Machine-learning estimates, not calculations

When vanadium substituting for Si complexed with Fe in an interstitial position in 4H-silicon carbide is calculated with ML-predicted DFT-HSE06 (remark: shallow levels aren't counted), the charge-state transition level (0/-) referenced to the VBM is 2.71 eV.